1. Sn in hcp Co at 800 K: ML-r²SCAN ΔG_seg at grain boundaries -0.6 eV
2. PbAg₈Se₆ (Pmn2₁): ML-HSE predicted band gap Eg 0.3 eV
3. Y₂CaO₄ (Pnma): ML-r²SCAN (remark: without LO-TO splitting) maximum zone-center phonon frequency (no LO-TO splitting) 646 cm^-1
4. potassium metagallate (R3̄m): ML-G₀W₀@HSE06 with spin-orbit coupling predicted band gap Eg 6.0 eV
5. non-crystalline (ZnO)₀.₈₃(Al₂O₃)₀.₀₉₄(Ga₂O₃)₀.₀₇₆: ML-r2SCAN+rVV10 (remark: a learned potential made the glass) Young's modulus 95 GPa
6. non-crystalline B₅C₉₅ (at.%, density 2.395 g/cm³): ML-r2SCAN+rVV10 (remark: a learned potential made the glass) energy of formation ΔEf 0.6 eV atom⁻¹
7. KTaO3/CaTiO3 on LaScO3(001): an ML model of a dielectric-dependent hybrid+SOC (remark: this method failed a lab check) VBO (KTaO₃ relative to CaTiO₃) -0.2 eV
8. Re₂P–F-terminated diamond(110) interface: ML-r²SCAN specific interface energy γi -2.8 J/m²
9. Co₁₁Fe₆Zr₂Ge₉(011̄2) surface (P3̄): ML-r²SCAN surface formation energy 1.8 J/m²
10. non-crystalline (Ta₂O₅)₀.₂₇₄(SrO)₀.₄₇₁(SiO₂)₀.₂₅₅: an ML model of a learned potential density (d) 5.5 g/cm3
11. lanthanum metal (P6₃/mmc), single copper impurity atom: ML-r²SCAN dissolution energy from the elemental solute 0.4 eV
12. non-crystalline (Al₂O₃)₀.₅₀₄(SrO)₀.₄₉₆: ML-r2SCAN+rVV10 (remark: a learned potential made the glass) Young's modulus 89 GPa
13. ZnSnAs₂(110) grown on WS₂(0001): ML-r2SCAN+rVV10 with HSE06 band edges VBO (ZnSnAs₂ relative to WS₂) 0.3 eV
14. ThBr3Cl (C2/m), (001) surface: an ML model of the study of adsorption in HSE06 (starting from r2SCAN+rVV10's structures) adsorption energy E_ads of CO calculated with the HSE06 hybrid functional -0.1 eV
15. non-crystalline Ga₀.₇₇Mg₀.₂₃O₀.₇₇N₀.₄₁: ML-r²SCAN (remark: a learned potential made the glass) per-atom formation energy -1.8 eV atom⁻¹
16. C2/m HgCdO2(100) on R-3c Al2O3(0001): ML-r2SCAN+rVV10 (remark: this method failed a lab check) work of separation W_sep 1.2 J/m²
17. FeCr₂₂Zr₇N₉(001) surface (P4/mmm): ML-r²SCAN surface formation energy 1.8 J/m²
18. CuAsH₃₂C₂₄S₆ (R3̄): ML-HSEsol static dielectric constant ε0 4.4
19. Ba2SrCrN4 (Pmmn), F on N's site: ML-r2SCAN+rVV10 with HSE06 band edges (remark: further charges may be stable) (+/0) level relative to the valence band maximum 1.6 eV
20. SiTe₃ (P4₁): ML-r2SCAN+rVV10 (remark: without LO-TO splitting) maximum zone-center phonon frequency (no LO-TO splitting) 397 cm^-1
21. non-crystalline (TiO₂)₀.₈₄₄(Al₂O₃)₀.₁₅₆: ML-r²SCAN (remark: a learned potential made the glass) predicted bandgap energy with band tails included 2.8 eV
22. MgRb₂Br₄(211) surface (I4/mmm): ML-r2SCAN+rVV10 surface formation energy 0.2 J/m²
23. Ag(111) on Y2O3(110) (bixbyite structure): ML-r2SCAN+rVV10 (remark: this method failed a lab check) work of separation W_sep 0.9 J/m²
24. W₂FeKO₈ (P3̄): ML-r2SCAN+U CBM effective mass 7 m₀
25. In₀.₃₇₅Al₀.₆₂₅As₀.₃₇₅P₀.₆₂₅/Cd₀.₅Mg₀.₅S₀.₉₃₇₅Te₀.₀₆₂₅ heterojunction (substrate: GaAs(001)): ML-HSE06+SOC (remark: this method failed a lab check) CBO (Cd₀.₅Mg₀.₅S₀.₉₃₇₅Te₀.₀₆₂₅ relative to In₀.₃₇₅Al₀.₆₂₅As₀.₃₇₅P₀.₆₂₅) -0.4 eV
26. copper dithiocyanate (R3): ML-HSE predicted band gap Eg 1.9 eV
27. non-crystalline Si₀.₈₅B₀.₁₅O₁.₃₈N₀.₃₇: ML-r2SCAN with HSE06's shift (remark: a learned potential made the glass; this method failed a lab check) predicted Tauc optical gap 5.7 eV
28. non-crystalline In₉Al₆Te₈Se₇₇ (at.%): ML-r2SCAN with HSE06's shift (remark: a learned potential made the glass; this method failed a lab check) predicted Tauc optical gap 1.2 eV
29. I4/mmm In(001) on F-43m PtBr(110): ML-r2SCAN+rVV10 (remark: this method failed a lab check) work of separation W_sep 1.2 J/m²
30. PbHf₀.₇₅Ti₀.₂₅O₃/PbZrO₃ heterojunction (substrate: Ba₀.₅Sr₀.₅TiO₃(001)): an ML model of a dielectric-dependent hybrid+SOC (remark: this method failed a lab check) CBO (PbZrO₃ relative to PbHf₀.₇₅Ti₀.₂₅O₃) 0.1 eV
31. ZnNa₆O₄(112̄2) surface (P6₃mc): ML-r²SCAN ionisation energy 2.7 eV
32. Mg3Mn2O2N2 (R-3m): ML-HSE (remark: without LO-TO splitting) maximum zone-center phonon frequency (no LO-TO splitting) 635 cm^-1